Surrogate-model predictions for real and hypothetical materials (not first-principles results)

With ML-r2SCAN meta-GGA, we obtain for the (001) surface of FCu4 (space group I4/m) a specific surface energy of 0.8 J/m2.

Calculations on LaCuOS(102) with a HfW2(100) overlayer with ML-r2SCAN+rVV10 with HSE06 band edges (remark: this method failed a lab check) yield an electron Schottky barrier of 1.2 eV.

With ML-r2SCAN meta-GGA, we obtain for the (110) face of Sc5Zn (space group Cmmm, orthorhombic) an electron work function of 3.2 eV.

Calculations on the Mo(110)/Sr-terminated SrHfO3(101) interface with ML-r2SCAN+rVV10 with HSE06 band edges yield an electron Schottky barrier of 1.8 eV.

With ML-r2SCAN on a learned potential's paths, we obtain for V_Ge migration in GaGe3 (space group P-4m2, tetragonal) (path: the easiest) a barrier height for migration of 0.4 eV.

With ML-r2SCAN+rVV10, we obtain for a-GaHfOx (Ga:Hf = 92:8) (remark: a learned potential made the glass) a Young's modulus of elasticity of 121 GPa.

Calculations on BaSrZnO3 (space group Cmcm, orthorhombic) with ML-r2SCAN meta-GGA yield an electron effective mass m* of 0.4 m0.

Calculations on a-In0.48Sn0.28Si0.24Ox with ML-r2SCAN+rVV10 (remark: a learned potential made the glass) yield a Young's modulus of elasticity of 100 GPa.

With ML-r2SCAN with HSE06 band edges, we obtain for antisite Al on the Ga sublattice in BaGaAlO4 (space group P63, hexagonal) (remark: further charges may be stable) a transition level ε(+/0) measured from the VBM of 0.8 eV.

With ML-r2SCAN+rVV10, we obtain for AgBS2 (space group P-1) (at 300 K) a lattice thermal conductivity κ_pure of isotopically pure material of 0.8 W m⁻¹ K⁻¹.

Calculations on cubic CdSe(110) with a hexagonal Co(10-10) overlayer with ML-r2SCAN+rVV10 with HSE06 band edges (remark: this method failed a lab check) yield an electron Schottky barrier of -0.3 eV.

With an ML model of the study of a defect (r2SCAN, against HSE06's band edges, with one trapped carrier's self-interaction removed), we obtain for C at the O position in SeO2 (space group R-3, rhombohedral) (remark: further charges may be stable) an energy of formation of the defect with the Fermi energy at the gap centre, in the growth limit that favours it of 5.9 eV.